Surrogate-model predictions

surrogate r²SCAN+rVV10 predicts that Fm-3m Rh(100) on R-3m RbNdS2(10-11) (remark: this method failed a lab check: work of separation) has a work of separation (WoS) of 1.3 J/m². surrogate r²SCAN+rVV10 predicts that the NiAl (110)/AlF3 (01−12) interface (remark: this method failed a lab check: a work of adhesion's change between two substrates) has an interfacial cleavage energy of 0.4 J/m². surrogate r²SCAN+rVV10 gives a CdF2 (111)/CsHgF3 (100) stack a work of separation (WoS) of 0.6 J/m². surrogate r²SCAN+rVV10 predicts that a Rh (110)/LiPd (10-10) stack has a work of separation (WoS) of 3.4 J/m². surrogate r²SCAN+rVV10 gives a Nb5Se4 (110)/TaO2 (100) stack a work of separation (WoS) of 0.7 J/m². surrogate r²SCAN+rVV10 predicts that an IrSi (010)/cubic CdSe (110) stack (remark: this method failed a lab check: work of separation) has a work of separation (WoS) of 1.4 J/m². surrogate r²SCAN+rVV10 predicts that a Ti4O5 (100)/RhTe (10-11) stack has a work of separation (WoS) of 2.6 J/m². surrogate r²SCAN+rVV10 gives a ThSe (100)/V3Ge (100) stack a work of separation (WoS) of 2.1 J/m². surrogate r²SCAN+rVV10 gives a RuO2 (100)/NdZn (110) stack a work of separation (WoS) of 4 J/m². surrogate r²SCAN+rVV10 gives a CrO2 (100)/CrN (100) stack (remark: this method failed a lab check: work of separation) a work of separation (WoS) of 1.8 J/m². surrogate r²SCAN+rVV10 gives a Ti (10-11)/MgF2 (101) stack (remark: this method failed a lab check: work of separation) a work of separation (WoS) of 1.2 J/m². surrogate r²SCAN+rVV10 gives a Zn (0001)/RbSmO2 (10-11) stack (remark: this method failed a lab check: work of separation) a work of separation (WoS) of 0.5 J/m². surrogate r²SCAN+rVV10 gives Cmcm TiSi2(010) on Fm-3m Co2MnSi(111) a work of separation (WoS) of 4.6 J/m². surrogate r²SCAN+rVV10 gives a SrIn2P2 (0001)/Bi2Se3 (0001) stack a work of separation (WoS) of 0.9 J/m². surrogate r²SCAN+rVV10 gives Pm-3m HfIr3(110) on P63/mmc PtSn(10-11) a work of separation (WoS) of 3.7 J/m². surrogate r²SCAN+rVV10 predicts that a monoclinic ZrO2 (110)/BaS3 (100) stack has a work of separation (WoS) of 0.6 J/m². surrogate r²SCAN+rVV10 predicts that a Pt (111)/NbTe4 (111) stack has a work of separation (WoS) of 2.1 J/m². surrogate r²SCAN+rVV10 gives a GdSb (100)/V8N (100) stack a work of separation (WoS) of 2.9 J/m². surrogate r²SCAN+rVV10 gives P6/mmm LaZn5(0001) on P63/mmc AlTi4N3(0001) a work of separation (WoS) of 3.9 J/m². surrogate r²SCAN+rVV10 gives a RhTe (10-10)/Au (100) stack a work of separation (WoS) of 1.3 J/m². surrogate r²SCAN+rVV10 gives a Cr3C (001)/YGe (001) stack a work of separation (WoS) of 3.4 J/m². surrogate r²SCAN+rVV10 gives a PbF2 (111)/ZnTe (111)A stack a work of separation (WoS) of 0.7 J/m². surrogate r²SCAN+rVV10 gives a NiGe (101)/Na2S (111) stack (remark: this method failed a lab check: work of separation) a work of separation (WoS) of 0.5 J/m². surrogate r²SCAN+rVV10 predicts that the Ta (110)/polar orthorhombic hafnia-structured HfO2 (100) interface (remark: this method failed a lab check: a work of adhesion's change between two substrates) has an interfacial cleavage energy of 2.5 J/m².